compound & symmetry & case & theory & remark & acceptor ionization energy (-/0) [eV] \\
\hline
Sc$_2$SiO$_5$ (scandium monosilicate) & Pnma & native oxygen interstitial & ML-HSE06 & further charges may be stable & 2.7 \\
Ce3N4 & I-43d & interstitial N & ML-DD-RSH-CAM & further charges may be stable & 1.3 \\
ZnTeO$_3$ (zinc tellurite) & R-3c & nitrogen atom occupying an oxygen lattice site & ML-r2SCAN with HSE06 band edges & further charges may be stable & 1.2 \\
LiSZrN & R3m & hydrogen in an interstitial position & ML-r2SCAN with HSE06 band edges & further charges may be stable & 2.2 \\
TaBeCuN$_3$ & P2$_1$2$_1$2$_1$ & missing nitrogen atom & ML-DD-RSH-CAM & further charges may be stable & 2.0 \\
PtS$_2$ (platinum disulphide) & R-3m & fluorine atom occupying a sulfur lattice site & ML-r2SCAN+rVV10 with HSE06 band edges & further charges may be stable & 1.7 \\
majindeite (Mg$_2$Mo$_3$O$_8$) & - & fluorine atom occupying an oxygen lattice site & ML-HSE06 & further charges may be stable & 2.7 \\
LiZnCuTe$_2$AsSe$_2$ & P-1 & chlorine atom occupying a selenium lattice site & ML-r2SCAN+rVV10 with HSE06 band edges & further charges may be stable & 0.7 \\